Learned estimates of DFT results

ML-r²SCAN run on Pt-Mg-Al compound Pt₉MgAl₂ in P4/mmm finished: reflectivity at 550 nm = 63.4 %
ML-r²SCAN run on Rh-Ag compound Rh₂Ag in Pnma finished: reflectivity at 550 nm = 72.7 %
ML-r²SCAN run on Th-Al-V-Ni compound ThAl₇VNi₁₅ in Cm finished: reflectivity at 550 nm = 57.6 %
ML-r²SCAN run on titanium manganese ruthenium nitride TiMnRu₃N₂ in F4̄3m finished: reflectivity at 550 nm = 58.3 %